Provenance: each value below was estimated by a machine-learned model emulating the named method, and none was calculated or measured. Some random noise has been added.

The estimated r²SCAN value of the segregation energy for an extra Sc atom between lattice sites at the interface between Mo3Ge (A15) and Si (110) (remark: an idealized interface) is -2.7 eV.
When a nearest-neighbor Co(i)–P(Si) pair in Si is treated with estimated HSE, the binding energy (positive if they attract) (between neutral defects) is about 1.00 eV.
Result for C_{i}–Mg_{Ge} in zinc-blende Si0.5Ge0.5 (ordered alloy), estimated HSE level, binding energy of the complex (neutral pair from neutral constituents, isolated defects minus complex): 2.60 eV.
The entry for a film of Cr (110) on TaC (110) with 4.8 atoms of C per square nanometre at the interface (remark: not checked against measurements) records the estimated r²SCAN relaxed film-substrate work of separation as 4.5 J/m².
Estimated HSE puts the Eb (neutral defects, positive means attraction) for the Mn-H pair (Mn_Ge–H_i) in zinc-blende SiGe (an ordered alloy) at 2.4 eV.
At the estimated HSE level, the pairing energy (isolated defects minus complex) for neutral defects for a Cd-on-Cu substitution neighboring a Si-on-O substitution in cuprite (cuprous oxide) is 1.4 eV.
Next is the Al–N complex (Al(i)–N(O)) in monoclinic zirconia (P21/c, #14), where estimated HSE puts the binding energy Eb (neutral defects, positive = bound) at 4.1 eV.
What does estimated r²SCAN give for the interfacial dopant segregation energy of N on a host lattice site at the SiGe (100) face beneath a layer of Hf2Si (CuAl2 type) (remark: an idealized interface)? -4.1 eV.
The short answer is that the estimated HSE binding energy for neutral defects (positive = bound) for the complex formed by interstitial chromium and a silver dopant on a silicon site in zinc-blende SiGe (an ordered alloy) is 1.9 eV.
[estimated HSE] The pair binding energy for neutral defects (isolated defects minus complex) for P on Sc's site next to Sb on O's site in cubic Sc2O3 (Ia-3) is 4.2 eV.
If estimated r²SCAN is used for Sb on the Si sublattice located at the Si (110)/Cr3Ga boundary (remark: an idealized interface), the resulting segregation energy (dopant energy at the best interface site minus that inside the semiconductor) is -0.8 eV.
The interface segregation energy that estimated r²SCAN assigns to a single W interstitial at the boundary between SiGe (110) and a film of Hf4CuSi4 (relaxed from COD 7213544) (remark: an idealized interface) is -2.1 eV.
